Predictions of a model fitted to DFT for possibly hypothetical materials

Calculations on Rb4Co3F10 in P-1 (at 300 K) with ML-r2SCAN+U yield an isotopically pure lattice thermal conductivity of 1.22 W/(m K).
With ML-r²SCAN, we obtain for Si$_3$Sb$_4$ in P31c (T = 300 K) an isotopically pure lattice thermal conductivity of 9.0 W/(m K).